Learned estimates of DFT results (not calculations)

ML-r2SCAN+rVV10 with HSE06 band edges predicts that Re(0001)/CaF<sub>2</sub>(111) (fluorite type) has a Schottky barrier height for electrons of 3.70 eV. ML-r2SCAN+rVV10 with HSE06 band edges gives TiN(001)/MgGa<sub>2</sub>O<sub>4</sub>(001) (spinel type) a Schottky barrier height for electrons of 0.45 eV. ML-r2SCAN+rVV10 with HSE06 band edges predicts that Pt<sub>3</sub>Sn(111)/LaScO<sub>3</sub>(100) (orthorhombic perovskite type) has a Schottky barrier height for electrons of 3.02 eV. ML-r2SCAN+rVV10 with HSE06 band edges gives Mo(110)/LiNbO<sub>3</sub>(11−20) (lithium niobate type) a Schottky barrier height for electrons of 0.87 eV. ML-r2SCAN+rVV10 with HSE06 band edges predicts that Rh(111)/LaAlO<sub>3</sub>(10−14) (rhombohedral perovskite type) has a Schottky barrier height for electrons of 2.04 eV. ML-r2SCAN+rVV10 with HSE06 band edges gives Fe(110)/Ga<sub>2</sub>O<sub>3</sub>(010) (β-gallia structure) a Schottky barrier height for electrons of 0.83 eV. ML-r2SCAN+rVV10 with HSE06 band edges predicts that Au(111)/MgTiO<sub>3</sub>(0001) (ilmenite type) has a Schottky barrier height for electrons of 3.33 eV. ML-r2SCAN+rVV10 with HSE06 band edges predicts that Pd(001) on SiC(110) (zinc blende structure) has a Schottky barrier height for electrons of 0.94 eV. ML-r2SCAN+rVV10 with HSE06 band edges gives Fe(110)/Ta<sub>2</sub>O<sub>5</sub>(111) (B-type pentoxide type) a Schottky barrier height for electrons of 0.91 eV. ML-r2SCAN+rVV10 with HSE06 band edges predicts that Ni(111) on LaPO4(001) (monazite structure) has a Schottky barrier height for electrons of 3.30 eV. ML-r2SCAN+rVV10 with HSE06 band edges predicts that Fe(110)/La<sub>2</sub>SiO<sub>5</sub>(100) (X1 oxyorthosilicate type) has a Schottky barrier height for electrons of 2.27 eV. ML-r2SCAN+rVV10 with HSE06 band edges predicts that CuAu(101)/GeO<sub>2</sub>(101) (rutile structure) has a Schottky barrier height for electrons of 0.65 eV. ML-r2SCAN+rVV10 with HSE06 band edges gives AgMg(110)/TiO2-terminated BaTiO<sub>3</sub>(001) (cubic perovskite type) a Schottky barrier height for electrons of -0.07 eV. ML-r2SCAN+rVV10 with HSE06 band edges predicts that Sn(100)/PbO(001) (litharge type) has a Schottky barrier height for electrons of 1.00 eV. ML-r2SCAN+rVV10 with HSE06 band edges predicts that CuAu(101)/Mg-terminated KMgF<sub>3</sub>(001) (cubic perovskite type) has a Schottky barrier height for electrons of 4.99 eV. ML-r2SCAN+rVV10 with HSE06 band edges predicts that W(110) on MgTiO3(0001) (ilmenite structure) has a Schottky barrier height for electrons of 0.63 eV. ML-r2SCAN+rVV10 with HSE06 band edges predicts that CuPd(110)/LaAlO<sub>3</sub>(10−10) (rhombohedral perovskite type) has a Schottky barrier height for electrons of 2.28 eV. ML-r2SCAN+rVV10 with HSE06 band edges predicts that Bi(0001)/Sr-terminated SrHfO<sub>3</sub>(010) (orthorhombic perovskite type) has a Schottky barrier height for electrons of 3.57 eV. ML-r2SCAN+rVV10 with HSE06 band edges predicts that Co(0001) on LaInO3(010) (orthorhombic perovskite structure) has a Schottky barrier height for electrons of 1.77 eV. ML-r2SCAN+rVV10 with HSE06 band edges gives Cu<sub>3</sub>Au(111)/HfSiO<sub>4</sub>(101) (zircon type) a Schottky barrier height for electrons of 3.95 eV. ML-r2SCAN+rVV10 with HSE06 band edges gives NiAl(110) on SiC(110) (zinc blende structure) a Schottky barrier height for electrons of 0.62 eV. ML-r2SCAN+rVV10 with HSE06 band edges gives Rh(001)/Hf-terminated SrHfO<sub>3</sub>(101) (orthorhombic perovskite type) a Schottky barrier height for electrons of 3.04 eV. ML-r2SCAN+rVV10 with HSE06 band edges predicts that Pb(111)/InTaO<sub>4</sub>(010) (wolframite type) has a Schottky barrier height for electrons of 1.93 eV. ML-r2SCAN+rVV10 with HSE06 band edges predicts that Cu(111) on KBr(110) (rock salt structure) has a Schottky barrier height for electrons of 2.30 eV. ML-r2SCAN+rVV10 with HSE06 band edges predicts that Au(111)/CaCO<sub>3</sub>(10−14) (calcite type) has a Schottky barrier height for electrons of 4.48 eV. ML-r2SCAN+rVV10 with HSE06 band edges predicts that La(001)/Li<sub>2</sub>O(111) (antifluorite type) has a Schottky barrier height for electrons of 3.12 eV. ML-r2SCAN+rVV10 with HSE06 band edges predicts that Pb(111)/SiO<sub>2</sub>(100) (rutile structure) has a Schottky barrier height for electrons of 1.69 eV. ML-r2SCAN+rVV10 with HSE06 band edges predicts that CuZn(110)/SrO(110) (rock salt type) has a Schottky barrier height for electrons of 1.69 eV. ML-r2SCAN+rVV10 with HSE06 band edges predicts that Ni(001)/PbWO<sub>4</sub>(101) (scheelite type) has a Schottky barrier height for electrons of 1.86 eV. ML-r2SCAN+rVV10 with HSE06 band edges predicts that Pt(111)/PbWO<sub>4</sub>(001) (scheelite type) has a Schottky barrier height for electrons of 2.17 eV. ML-r2SCAN+rVV10 with HSE06 band edges gives Ru(0001)/CaF<sub>2</sub>(110) (fluorite type) a Schottky barrier height for electrons of 4.32 eV. ML-r2SCAN+rVV10 with HSE06 band edges predicts that Ag(001) on LaPO4(001) (monazite structure) has a Schottky barrier height for electrons of 3.07 eV.